Task: estimate the ML-r2SCAN+rVV10 result for CsAl(SO₄)₂ (R-3).
Answer: shear modulus of elasticity 30 GPa

Task: estimate the ML-DFT (PBEsol) result for MnGaB (Cmmm).
Answer: shear modulus of elasticity 113 GPa

Q: What does ML-DFT (r2SCAN) give for MnCu₄Zn₅ (P4/mmm)?
A: The shear modulus of elasticity is 45 GPa.

Task: estimate the ML-r2SCAN+U result for BaMn₂Te₄O₁₁ (I4/mcm).
Answer: shear modulus of elasticity 29 GPa

Q: What does ML-r2SCAN+rVV10 give for Na₂HgSe₂ (I4/mmm)?
A: The shear modulus of elasticity is 9 GPa.

Q: What does ML-r2SCAN+rVV10 give for InAl(BO₃)₂ (R32)?
A: The shear modulus of elasticity is 102 GPa.

Q: What does ML-DFT (r2SCAN) give for Ag₂Ga₂SiO₆ (C2/m)?
A: The shear modulus of elasticity is 43 GPa.

Q: What does ML-DFT (r2SCAN) give for InTi₂VSe₆ (P312)?
A: The shear modulus of elasticity is 18 GPa.

Task: estimate the ML-DFT (r2SCAN) result for HfVMn₂Sb₄ (P2/m).
Answer: shear modulus of elasticity 41 GPa

Q: What does ML-DFT (r2SCAN) give for CrNi₃As₄ (Pm)?
A: The shear modulus of elasticity is 59 GPa.

Task: estimate the ML-DFT (r2SCAN) result for CsPF₆ (R-3).
Answer: shear modulus of elasticity 7 GPa

Task: estimate the ML-DFT (r2SCAN) result for TbTi2In (Fm-3m).
Answer: shear modulus of elasticity 42 GPa